Estimates, from a fitted model

# ML-estimated E_g [electron volts]; ML-estimated bulk modulus K [GPa]; ML-estimated formation enthalpy per atom [eV per atom]
TlSbO₂ (C2/c) = 2.3 27.1 -1.17
Si₀.₉₉₉O₀.₉₉₉Sb₀.₀₀₂ = 2.9 41.6 -2.14
Se0.25S0.75 = 2.3 10.5 0.00
K₀.₃₉Na₀.₆₁Ag₂PS₄ = 2.9 43.9 -0.56
YSb₂S₄Cl = 1.7 36.8 -1.06
InOCl = 4.1 37.2 -1.70
Sm2Ho2H4N2O13 = 4.3 87 -2.18
Ta₂Cu₃CaO₉ (P3̄m1) = 2.3 128 -2.27